Approximate values: calculated results with some random noise added.

The approximate HSE06+SOC prediction for the valence band lineup (first layer measured from the second layer) of the Al0.375In0.625As/Ga0.1875In0.8125P heterojunction grown on InP(001) is 0.17 eV.
The entry for F on O's site next to interstitial H in HfZrO4 (Pc, an ordered alloy) records the approximate HSE06 (0/2-) CTL below the CBM as 1.03 eV.
We consider W alloyed with Co (T = 900 K), for which the approximate r²SCAN ΔG_seg (bulk → GB) is -1.3 eV.
At the approximate r²SCAN level, the segregation energy at the most favourable site for Pt alloyed with Cu (T = 500 K) is about 0.0 eV.
Approximate r²SCAN segregation energy E_seg from the In0.5Al0.5As interior for In0.5Al0.5As on InP(001) with Cl incorporated interstitially at the interface (1.43 × 10¹⁴ atoms per square centimeter) (remark: a nearly equal site gives another shift): about 0.11 eV.
This section concerns a substitutional boron impurity at the amorphous-Hf0.50Si0.50-on-Si contact (sample 3, atomic plane 1, Si site 2, first shell of 3 Hf and 3 Si), whose change in electron Schottky barrier height in approximate r²SCAN (VASP, unrelaxed, k points: 4, spin orbit: False) is 0.1 eV.
The approximate r²SCAN functional places the energy barrier for migration within the (0 0 1) plane for diffusion of the S_O-V_O complex in rutile TiO2 (P4_2/mnm, no. 136, q=+2) at 1.96 eV.
In the case of Ca5Si3 on Si(110), the barrier height ΦBn from approximate r²SCAN with HSE06 band edges is about 0.89 eV.
Estimated ΔG_seg (bulk → GB) for Rh alloyed with F (T = 550 K) (approximate r²SCAN): about -1.51 eV.
Based on approximate r²SCAN, the E_rel (lowest found at r = 4.0 Å, q = -2, zero at the nearest pair) for F on O's site next to a vacancy of Sc in cubic Sc2O3 (Ia-3) is estimated at 0.27 eV.
Entry for the zinc-blende BN (100)/PbFCl-type LaSF (001) interface: approximate r²SCAN+rVV10 with HSE06 band edges valence band lineup (film measured from the substrate) = about 0.4 eV.
If you need the valence band lineup (film measured from the substrate) for the trigonal SrMg2N2 (0001)/trigonal SrZn2P2 (0001) interface, approximate r²SCAN+rVV10 with HSE06 band edges gives about -0.5 eV.
Q: What is the approximate HSE06 pair binding energy for neutral defects (positive means attraction) for the complex formed by silicon-site aluminum and carbon-site oxygen (Al_Si–O_C) in 4H-SiC? A: about 3.0 eV.
Modelling the complex formed by gallium-site silicon and a gallium-site vacancy (Si_Ga–V_Ga) in monoclinic InGaZnO4 (P2/m, no. 10, ordered alloy phase) (remark: the host may rearrange around Si_Ga–v_Ga(+1); Si_Ga–v_Ga can rearrange into a lower defect) with approximate HSE06, one finds that the (+/2-) CTL above the VBM is 1.2 eV.
Approximate HSE06 predicts the pair binding energy for Ge_Zr[2-] + Ta_Zr[+] -> (Ge_Zr-Ta_Zr)[-] (positive means attraction) for the complex formed by zirconium-site germanium and zirconium-site tantalum (Ge_Zr–Ta_Zr) in monoclinic ZrO2 to be about 0.2 eV.
For Al0.5Ga0.5As on (001) GaAs with Bi substitution for As at the interface (1.56 × 10¹⁴ atoms per square centimeter), approximate HSE06 gives the ΔE vs. main interface site (As site, 3rd atomic layer of GaAs) as about 0.08 eV.
